Surrogate-model predictions for possibly hypothetical materials (not simulated directly)

[an ML model of the study of adsorption in HSE06 (starting from r2SCAN's structures)] As4 Li3 Na1 Yb4 in I4mm, #107, (103)-oriented surface: HSE06 ΔE_ads(H) = -0.7 eV
[ML-r2SCAN with hybrid band edges] amorphous Nb0.9P0.1O2.4–GaN interface (remark: a learned potential made the glass; this method failed a lab check): conduction-band offset ΔE_c (barrier for electrons) = 0.8 eV
[ML-r²SCAN] MgRh on CdS(000-1): interface energy per unit area = -0.1 J m⁻²
[ML-r²SCAN] Ir2MnAl in Fm-3m: estimated energy gap = 0.0 eV
[ML-r2SCAN with HSE06 band edges] In2 O7 Ti2 in C2/m, #12, v(In) (remark: further charges may be stable): E(+/0) - E_VBM = 1.7 eV
[ML-r2SCAN+rVV10] Ga1 Te3 Y1 in Cmc21, #36, (010)-oriented surface: surface formation energy = 0.1 J m⁻²
[ML-r2SCAN+rVV10] N24 P12 Sc3 Ti1 in P21212, #18: estimated energy gap = 0.7 eV
[ML-HSE06 with spin–orbit coupling] Si/Al0.8125Ga0.1875As0.75Sb0.25 interface on a (001) Si0.25Ge0.75 substrate (remark: this method failed a lab check): CBO (Al0.8125Ga0.1875As0.75Sb0.25 relative to Si) = 0.6 eV